# Machine-learning estimates for materials that may not exist (not simulated directly)

Task: estimate the ML-r2SCAN result for amorphous SiO$_2$/HfO$_2$ with a mixed-oxide dipole layer (75% Zr, 25% Li) (remark: a learned potential made the glass; this method failed a lab check; the HfO2 is largely crystalline).
Answer: shift in threshold voltage -0.36 V

Q: What does ML-r2SCAN give for amorphous SiO$_2$/HfO$_2$ with a mixed-oxide dipole layer (75% Ga, 25% Rb) (remark: a learned potential made the glass; this method failed a lab check; the HfO2 is largely crystalline)?
A: The shift in threshold voltage is -0.56 V.

Task: estimate the ML-r2SCAN result for an amorphous SiO$_2$/HfO$_2$ gate stack with PmO_x dipole layer (remark: a learned potential made the glass; this method failed a lab check; the HfO2 is largely crystalline).
Answer: shift in threshold voltage -0.55 V

Task: estimate the ML-r2SCAN result for amorphous SiO2/HfO2 with an oxide layer of 75% Nd and 25% La (remark: a learned potential made the glass; this method failed a lab check; the HfO2 is largely crystalline).
Answer: shift in threshold voltage -0.60 V

Task: estimate the ML-r2SCAN result for ZrO_x-inserted amorphous SiO$_2$/HfO$_2$ at a cation dose of 3.6×10¹⁴ cm⁻² (remark: a learned potential made the glass; this method failed a lab check; the HfO2 is largely crystalline).
Answer: shift in threshold voltage -0.09 V

Q: What does ML-r2SCAN give for amorphous SiO2/HfO2 with an oxide layer of 75% Zr and 25% Sn (remark: a learned potential made the glass; this method failed a lab check; the HfO2 is largely crystalline)?
A: The shift in threshold voltage is -0.14 V.

Task: estimate the ML-r2SCAN result for amorphous SiO$_2$/HfO$_2$ with a mixed-oxide dipole layer (50% Dy, 50% Zr) (remark: a learned potential made the glass; this method failed a lab check; the HfO2 is largely crystalline).
Answer: shift in threshold voltage -0.23 V

Q: What does ML-r2SCAN give for amorphous SiO2/HfO2 with an oxide layer of 75% U and 25% Tc (remark: a learned potential made the glass; this method failed a lab check; the HfO2 is largely crystalline)?
A: The shift in threshold voltage is -0.27 V.